Rough figures, taken from calculations and perturbed at random

According to approximate HSE06, a carbon–gallium defect pair (CAl–GaAl) in α-alumina has a (3+/2+) charge transition level above the VBM of 0.45 eV.
At the approximate HSE06 level, a lanthanum–tantalum defect pair (LaHf–TaHf) in monoclinic HZO in Pc (ordered alloy) shows a (+/0) charge transition level above the VBM of 0.51 eV.
According to approximate HSE06, a lutetium–yttrium defect pair (LuHf–YHf) in baddeleyite-type hafnium oxide (remark: the host may rearrange around Lu_Hf–Y_Hf(+2); the host may rearrange around Lu_Hf–Y_Hf(+1)) has a (2+/+) charge transition level above the VBM of 0.45 eV.